Neural-network predictions for possibly hypothetical materials.

Compound  Method  Remark  φ_Bn [eV]
orthorhombic Pd2B(110)/tetragonal HfO2(101)  ML-r²SCAN+rVV10 with HSE06 band edges  this method failed a lab check  2.5